Estimated by a model fitted to DFT

{"compound": "cubic Co2MnSi(110) on top of hexagonal Ta4AlC3(0001)", "method": "surrogate r2SCAN+rVV10", "work of separation [J/m²]": 4.6}